Estimates for ideal, clean interfaces

We ran ML-predicted r²SCAN+rVV10 on Hf (0001) deposited on 4H-structured SiC (11−20) (remark: this method failed its lab check) and found that its work of interfacial separation per unit area is 4.31 J/m².

We ran ML-predicted r²SCAN+rVV10 on the Pnma CoB (210)/Fm-3m PtIn<sub>2</sub> (111) interface and found that its interface separation energy is 2.14 J/m².